However they are worded, all statements below give machine-learned estimates of the named method's results, not calculations or measurements. Some random noise has been added.

Modelling Ag on Ge's site next to Ni on Si's site in zinc-blende SiGe (F-43m, an ordered alloy) with ML-HSE, one finds that the binding energy (positive if they attract) (between neutral defects) is 0.56 eV.
Q: What is the ML-HSE Eb (isolated defects minus complex) for neutral pair from neutral constituents for an O interstitial defect paired with a substitutional Mn impurity at the Ge site in zinc-blende Si0.5Ge0.5 (F-43m, modeled as an ordered alloy)? A: 1.1 eV.
For reference, the ML-HSE interstitial detachment energy (cost of moving the added interstitial far from the cluster, all species neutral) for the Mn_i defect held at a monovacancy with three Zn substituted in its first shell in Ge is 1.8 eV.
The binding energy (positive if they attract) (between neutral defects) that ML-HSE assigns to the silver–tantalum complex (Ag_Ge–Ta_Ge) in zinc-blende Si₀.₅Ge₀.₅ (modeled as an ordered alloy) is 1.2 eV.
The entry for zinc at an interstitial site held at a dopant-vacancy complex of composition Al2V in Ge records the ML-HSE neutral-interstitial binding energy as 3.3 eV.
ML-HSE puts the sequential binding energy (energy with which the preformed neutral cluster holds one further neutral interstitial) for the complex formed when one nickel atom in an interstitial position joins a complex of one vacancy and three Zn on adjoining lattice sites in silicon at about 1.84 eV.
Modelling diamond cubic Si containing an interstitial chromium atom attached to a cluster of one Te substituted next to a vacancy with ML-HSE, one finds that the trapping energy (energy released when the neutral cluster binds one more neutral interstitial) is 2.58 eV.
Turning to a H-for-Ge substitution paired with a Li-for-Si substitution in zinc-blende SiGe (alloy in an ordered configuration), the ML-HSE association energy (positive if bound) for neutral pair from neutral constituents amounts to 2.1 eV.
We consider an interstitial fluorine atom attached to a complex of one vacancy and four C on adjoining lattice sites in diamond-cubic Ge (Fd-3m, no. 227), for which the ML-HSE interstitial binding energy (relative to the existing neutral cluster and a distant neutral interstitial, positive if bound) is about 1.8 eV.
The entry for a nearest-neighbor Re_Ge–Zr_i pair in zincblende Si0.5Ge0.5 (ordered alloy) records the ML-HSE pairing energy (neutral defects, positive = bound) as 2.1 eV.
The binding energy E$_{b}$ for neutral pair from neutral constituents (> 0 is attractive) that ML-HSE assigns to silicon-site nitrogen paired with germanium-site gold (N$_{Si}$–Au$_{Ge}$) in zinc-blende SiGe (F-43m, compositionally ordered alloy) is 1.5 eV.
The ML-HSE result for the binding energy (positive if they attract) (between neutral defects) of the Fe-Se pair (Fe_Si–Se_Ge) in zinc-blende GeSi (No. 216, an ordered alloy) is 2.3 eV.
Here the binding energy of the complex (> 0 is attractive) for neutral pair from neutral constituents for the complex formed by a S interstitial and a substitutional W atom in Ge is given by ML-HSE as 1.2 eV.
The binding energy Eb (neutral defects, isolated defects minus complex) obtained with ML-HSE for Cl in an interstitial position complexed with a Re substitutional in diamond cubic Si (Fd-3m) is 1.6 eV.
Density functional theory with ML-HSE puts the interstitial trapping energy (energy before capture minus energy after, neutral charge states throughout) for α-germanium containing one titanium atom in an interstitial position attached to a complex of one vacancy and one Bi on adjoining lattice sites at about 2.7 eV.
Checked the ML-HSE pairing energy (neutral pair from neutral constituents, energy released on pairing) for the (Sn(Si)–S(Ge)) defect complex in zinc-blende SiGe (chemically ordered alloy) and got 1.10 eV.
The ML-HSE value of the trapping energy (energy released when the neutral cluster binds one more neutral interstitial) for interstitial manganese bound to a vacancy whose nearest neighbours include one As in Ge is about 3.54 eV.
